Estimates, from a fitted model

For each compound: ML-estimated formation enthalpy [eV atom⁻¹]; ML-estimated point of fusion [kelvin]
ZnGeF6 -2.7 910
MgSi -0.10 1164
SrGeN2 -0.79 1807
KF2 -2.0 588
Pb3S5 -0.35 981
Li2Mg2H4NF7 -2.5 795
As0.78P0.22 -0.01 797
MnSiCu2 -0.13 1180
SrH2N2O5 [P-1] -1.0 669
Nd2Hg17 -0.23 674
Mg2C0.7Ge0.3 [Fm-3m] -0.16 1575
Na9In2Cl15 -1.9 778
TbGaO3 -3.1 2063
Dy10.46Cd2.54Ir -0.33 1358
P3Ni2 -0.40 1153
MnAl2 [I4/mmm] -0.22 1449